Calculated results with some random noise added

approximate hybrid DFT (HSE06) run on ordered Hf₀.₅Zr₀.₅O₂ in No. 7, W replacing Hf paired with Y replacing Zr, ordered alloy phase finished: binding energy (positive if they attract) (W_Hf(0) + Y_Zr(-1) → W_Hf–Y_Zr(-1)) = -0.06 eV
approximate DFT (r2SCAN) run on orthorhombic YF₃, interstitial La (Laᵢ) diffusion, triply positive (remark: In r2SCAN a form with the displaced host atom further from the guest, or the host further rearranged, lies up to 0.4 eV below the lowest compact form) finished: migration barrier (within the (1 0 0) plane) = 1.91 eV